Estimated by a model fitted to DFT

formula, symmetry, case, functional, remark, result
CuAu-I ordered InGaAs2, P-4m2, "first-neighbour pair formed by an empty As lattice site and Li on the In sublattice, an ordered alloy", ML-HSE06, -, "binding energy, neutral complex from neutral partners 1.46 eV"
"Hf0.5Zr0.5O2 in hafnia's polar orthorhombic form, with Hf and Zr in alternate (001) planes", -, Ga substituting for Zr in the first coordination shell of a single Fe atom replacing Hf, estimated HSE06, shallow levels aren't counted, thermodynamic 0/-1 level above the valence band 1.11 eV
quartz-type GeO2, -, C on O's site next to S on O's site, ML-predicted HSE06, -, stabilization energy of the pair in C_O(-2) + S_O(0) → C_O–S_O(-2) 1.06 eV
HfSiO4, I41/amd, As on Si's site next to Ge on Si's site, surrogate HSE06, shallow levels aren't counted, E(-1/-3) − E_VBM 6.05 eV
C, Fd-3m, Mg on C's site next to interstitial N, estimated HSE06, -, stabilization energy of the pair in Mg_C(-2) + N_i(0) → Mg_C–N_i(-2) 1.37 eV
monoclinic ZrO2, -, substitutional Sn on the Zr sublattice paired with Te on the O site, ML-estimated HSE06, shallow levels aren't counted, ε(+4/+2) − E_V 1.17 eV
w-AlN, -, oxygen in place of one nitrogen atom paired with strontium replacing an aluminum atom, ML-HSE06, shallow levels aren't counted, E(+2/+1) − E_VBM 0.19 eV
sapphire (Al2O3), -, complex of the O interstitial and the Sb-on-Al substitution at nearest-neighbour separation, estimated HSE06, shallow levels aren't counted, +3/+2 ionization level above the VBM 0.37 eV
4H-SiC, -, "I_i, q = -1", ML-estimated r2SCAN, -, migration barrier 1.34 eV
ZnTe, F-43m, "interstitial Ge diffusion, zinc-blende, charge -2", surrogate HSE06, -, long-range migration barrier 0.81 eV
anatase TiO2, I41/amd, nearest-neighbor pair of Nb replacing a Ti atom and an As atom occupying a Ti site, ML-HSE06, -, binding energy (positive if they attract) (Fermi level at the conduction band's bottom) 0.19 eV
rock-salt TaC, -, F interstitial, ML-estimated r2SCAN, -, long-range migration barrier 1.14 eV
2H-MoS2, -, Mo on S's site next to O on S's site, estimated HSE06, -, complex binding energy for total charge 0 0.17 eV
zinc-blende GaP, -, 1NN complex of Ta at a site normally held by Ga with Ti on the Ga sublattice, ML-estimated HSE06, -, "complex binding energy, Ta_Ga(0) + Ti_Ga(-1) → Ta_Ga–Ti_Ga(-1) 0.26 eV"
wurtzite ZnO, P63mc, Cl_O substitution paired with P replacing a Zn atom, surrogate HSE06, -, binding energy for all-neutral constituents -0.47 eV
hexagonal BN, -, nearest-neighbour pair of an extra F atom between lattice sites and Na occupying one B site, surrogate HSE06, shallow levels aren't counted, transition level above valence band (-2/-3) 3.73 eV